Compound & Space group & Case & Theory & κ$_L$ (isotopically pure) [W m-1 K-1] \\
\hline
bismuth ruthenium sulfide (BiRuS) & P2$_1$/c, monoclinic & at 300 K & ML-r2SCAN & 14.6 \\
CaZnO2 & P-4m2 & at 300 K & ML-r2SCAN & 14.1 \\
Mg$_3$NCl$_3$ & Pm-3m, cubic & at 300 K & ML-r2SCAN+rVV10 & 8.2 \\
EuAlTeO$_6$ & P-1, triclinic & at 300 K & ML-r2SCAN+U & 7.9 \\